Within ML-DFT (r2SCAN), a neutral vacancy on the oxygen sublattice (V_O) in Cu2Zn2O3 (copper zinc oxide) (P42/nmc, no. 137) (O-rich regime) is found to have a defect formation energy of 3.32 eV.

O5Si12Y4 (P-3m1, no. 164) was studied in ML-hybrid DFT (HSE06), where its electronic permittivity equals 8.4.